ML-r²SCAN gives lanthanum digermanide (LaGe2) (I41/acd) a shear modulus G of 26.6 GPa.
ML-r²SCAN gives Cr3PdBe3 (Cmcm) a shear modulus G of 94 GPa.
ML-r²SCAN+U predicts that LuSc(BO3)2 (R-3) has a shear modulus G of 77 GPa.
ML-r²SCAN+U gives BaV2CrF8 (Cmmm) a shear modulus G of 24.3 GPa.
ML-r²SCAN gives Sr3Pt4Zn4 (Immm) a shear modulus G of 27.8 GPa.
ML-r²SCAN predicts that Ca3Al2Si2Pd2 (P4/mmm) has a shear modulus G of 40.8 GPa.
ML-r²SCAN gives FrSnPS4 (Pnma) a shear modulus G of 6.4 GPa.
ML-r²SCAN predicts that Y2Zn6Pt3 (Amm2) has a shear modulus G of 34.2 GPa.